# Neural-network predictions for materials that may not exist (not calculations)

## Zr2Au3Al2 (space group C2/m), (101) facet
ML-RPBE results
surface energy: 1.3 J/m²

## Ge2Te2SeS (space group C2), (021) facet
ML-r²SCAN+rVV10 results
surface energy: 0.4 J/m²

## La2AsO (space group P4/nmm), (201) surface
ML-r2SCAN meta-GGA results
surface energy: 0.8 J/m²

## C18H30N4O8S2 (space group P-1), (001) surface
ML-r²SCAN+rVV10 results
surface energy: 0.2 J/m²